Neural-network predictions for possibly hypothetical materials (not first-principles results).

CoAuSnGa (F-43m) / ML-r²SCAN / imaginary dielectric function ε2 (interband only) at 0.5 eV: 39.2
TaGe₃IrPt (Cmmm) / ML-r²SCAN / imaginary dielectric function ε2 (interband only) at 0.5 eV: 40.5
Ga₄Zn₁₂Zr₄Hf₂Y (C2/m) / ML-r²SCAN / imaginary dielectric function ε2 (interband only) at 0.5 eV: 55
Ta₃Ti₇C₈ (Pm) / ML-r²SCAN / imaginary dielectric function ε2 (interband only) at 0.5 eV: 45.1
Zn₃Ti₂Sc₃ (Immm) / ML-r²SCAN / imaginary dielectric function ε2 (interband only) at 0.5 eV: 50
GaAu₂Ba (Pnma) / ML-r²SCAN / imaginary dielectric function ε2 (interband only) at 0.5 eV: 55
Al₂Mn₅Ca (Immm) / ML-r²SCAN / imaginary dielectric function ε2 (interband only) at 0.5 eV: 51
Zn₂PdSc₂ (C2/m) / ML-r²SCAN / imaginary dielectric function ε2 (interband only) at 0.5 eV: 85
YSc₂Se (P4/mmm) / ML-r²SCAN / imaginary dielectric function ε2 (interband only) at 0.5 eV: 42.2
D019 AlTi₃ / ML-r²SCAN / imaginary dielectric function ε2 (interband only) at 0.5 eV: 70
Rh₁₁Ag₁₀Co₆V₉Na (Cm) / ML-r²SCAN / imaginary dielectric function ε2 (interband only) at 0.5 eV: 83
MoFeCu2 (I4/mmm) / ML-r²SCAN / imaginary dielectric function ε2 (interband only) at 0.5 eV: 52
MgPd6 (P4/mmm) / ML-r²SCAN / imaginary dielectric function ε2 (interband only) at 0.5 eV: 88
AgLaSb₂ (Cmcm) / ML-r²SCAN / imaginary dielectric function ε2 (interband only) at 0.5 eV: 23.7
MoLa₃As₅ (P4/nmm) / ML-r2SCAN+rVV10 / imaginary dielectric function ε2 (interband only) at 0.5 eV: 25.2
YBO (C2/m) / ML-r²SCAN / imaginary dielectric function ε2 (interband only) at 0.5 eV: 8.9
SrNiCu (Imma) / ML-r2SCAN+rVV10 / imaginary dielectric function ε2 (interband only) at 0.5 eV: 55
PtLa₂Ca₆ (Immm) / ML-r²SCAN / imaginary dielectric function ε2 (interband only) at 0.5 eV: 67
Al₄Au₃Pd (I4/mmm) / ML-r²SCAN / imaginary dielectric function ε2 (interband only) at 0.5 eV: 42.1
Mg5CrFe4 (P4/mmm) / ML-r²SCAN / imaginary dielectric function ε2 (interband only) at 0.5 eV: 55
AlAg₇Ba₂ (P4̄m2) / ML-r²SCAN / imaginary dielectric function ε2 (interband only) at 0.5 eV: 74
InLi₄Ag₅ (P4/mmm) / ML-r²SCAN / imaginary dielectric function ε2 (interband only) at 0.5 eV: 81
Au7Ir3 (P63mc) / ML-r²SCAN / imaginary dielectric function ε2 (interband only) at 0.5 eV: 123
Pd₃HfMg₂ (Cmmm) / ML-r²SCAN / imaginary dielectric function ε2 (interband only) at 0.5 eV: 83
CoMnZrSi₂ (Cmmm) / ML-r²SCAN / imaginary dielectric function ε2 (interband only) at 0.5 eV: 50
Ga₂Ag₄Sr₃ (C2/m) / ML-r²SCAN / imaginary dielectric function ε2 (interband only) at 0.5 eV: 79
Cr₁₁Si₂₄As (F222) / ML-r²SCAN / imaginary dielectric function ε2 (interband only) at 0.5 eV: 15.1
Sn₄Co₆SrBa₂P₂ (I4/mmm) / ML-r²SCAN / imaginary dielectric function ε2 (interband only) at 0.5 eV: 32.6
Ga₃Ni₄Sr₂Ge (P4̄m2) / ML-r²SCAN / imaginary dielectric function ε2 (interband only) at 0.5 eV: 83
Cu8Ga2Te (C2/m) / ML-r²SCAN / imaginary dielectric function ε2 (interband only) at 0.5 eV: 90
CrAuTa₄Sc₂ (Amm2) / ML-r²SCAN / imaginary dielectric function ε2 (interband only) at 0.5 eV: 83
Sr2Ir3Ga4Sb (P-4m2) / ML-r²SCAN / imaginary dielectric function ε2 (interband only) at 0.5 eV: 64